# Approximate values from a learned model for materials that may not exist (not first-principles results)

When La6P3Se2Si in C2/m, No. 12 is calculated with ML-HSE06, the predicted E_gap is 0.00 eV.

We ran ML-r2SCAN+rVV10 on Fm-3m PbS(100) on P-3m1 MgO2H2(0001) (remark: this method failed a lab check) and found that its work of separation is 0.37 J m⁻².

We ran ML-HSE06 on amorphous GaTe (atomic ratio Ga:Te = 15:85) (remark: a learned potential made the glass) and found that its predicted E_gap (excl. tail states) is 1.19 eV.

When CoSi2(111)/h-BN monolayer is calculated with ML-r2SCAN+rVV10 with HSE06 band edges (remark: this method failed a lab check), the electron barrier height is 3.82 eV.